Formula  Symmetry  Theory  Result
BaSe (barium monoselenide)  Pnma, orthorhombic  ML-HSE06, on the structure from r2SCAN+rVV10  HSE06 electronic dielectric constant 5.04
SnGaRbF6  P3, trigonal  ML-DFT-HSE06  electronic contribution to the dielectric constant 2.46
SiAsSe3  R-3, rhombohedral  ML-DFT-r2SCAN  clamped-ion permittivity ε_∞ computed with the r2SCAN functional 8.2
CoCaF5  C2/c, monoclinic  ML-DFT-HSE06  electronic contribution to the dielectric constant 2.26
TaGaBa2O6  C2/m, monoclinic  ML-DFT-HSE06  electronic contribution to the dielectric constant 4.24
NaIn(SeO4)2  Pmmm  ML-DFT-HSE06  electronic contribution to the dielectric constant 2.74
KSmS2  R-3m  ML-DFT-r2SCAN  clamped-ion permittivity ε_∞ computed with the r2SCAN functional 4.58
Sc6Ca2BaO12  P-3, trigonal  ML-DFT-HSE06  electronic contribution to the dielectric constant 3.97
ZrRb2S3  C2/m, monoclinic  ML-DFT-r2SCAN  electronic contribution to the dielectric constant 4.81
Bi2TeSe2  P-3m1, trigonal  ML-r2SCANh  electronic contribution to the dielectric constant 16.8
NaP5  Pnma, orthorhombic  ML-r2SCANh  electronic contribution to the dielectric constant 7.39
MgZn3Si2Sn2P8  P1  ML-DFT-HSE06  electronic contribution to the dielectric constant 8.9
Sr2ZrTi(BO3)4  R-3  ML-HSE06, on the structure from r2SCAN  HSE06 electronic dielectric constant 3.28
Rb2Ga2Te3S  C2  ML-r2SCAN and r2SCAN+rVV10  electronic contribution to the dielectric constant 5.30
AuAg3S2  R32, rhombohedral  ML-DFT-r2SCAN  electronic contribution to the dielectric constant 7.51
ZrBaCl6  Cmme, orthorhombic  ML-DFT-HSE06  electronic contribution to the dielectric constant 3.24
Ra12Sr3CaTa8O36  P-1  ML-DFT-HSE06  electronic contribution to the dielectric constant 3.90
MgBaS2  Pmc2_1, orthorhombic  ML-HSE06, on the structure from r2SCANh  HSE06 electronic dielectric constant 4.35
HgAg2SiSe2S2  Fmm2, orthorhombic  ML-DFT-r2SCAN  electronic contribution to the dielectric constant 7.83
CrPTe  P213  ML-r2SCAN and PBEsol+U  electronic contribution to the dielectric constant 20.2
NiCrNa2I2O12  P-3, trigonal  ML-DFT-HSE06  electronic contribution to the dielectric constant 3.58
Ga3Li2SbO8  P-1, triclinic  ML-DFT-r2SCAN  electronic contribution to the dielectric constant 3.39
V2YBa3O8  P1, triclinic  ML-r2SCAN+U and HSE06  electronic contribution to the dielectric constant 4.65
Ga12O17S  Cm, monoclinic  ML-DFT-r2SCAN  clamped-ion permittivity ε_∞ computed with the r2SCAN functional 3.79
CdV2O6 (cadmium metavanadate)  Pbcn, orthorhombic  ML-DFT-r2SCAN  electronic contribution to the dielectric constant 6.10
HgK2GeSe4  I-42m, tetragonal  ML-HSEsol  electronic contribution to the dielectric constant 5.50
Sr9Zr2Ga2Ag6F38  C2/m  ML-DFT-r2SCAN  electronic contribution to the dielectric constant 2.41
Cu2Mn3Ti3O12  Pnma, orthorhombic  ML-DFT-HSE06  electronic contribution to the dielectric constant 6.37
TaV2O10P  P4/n, tetragonal  ML-r2SCAN+U and HSE06  electronic contribution to the dielectric constant 4.33
SnSr4Te5  I-4m2, tetragonal  ML-DFT-r2SCAN  clamped-ion permittivity ε_∞ computed with the r2SCAN functional 8.0
aurivilliusite (Hg2OI)  -  ML-DFT-HSE06  electronic contribution to the dielectric constant 6.26
Be2MnSc2HfB4S14  P1, triclinic  ML-DFT-r2SCAN  electronic contribution to the dielectric constant 6.78